| crystal | symmetry | theory | electrical resistivity at 300 K [uOhm cm] |
|---|---|---|---|
| CuCo5Ge3 | C2/m, monoclinic | ML-DFT (r2SCAN) | 42.3 |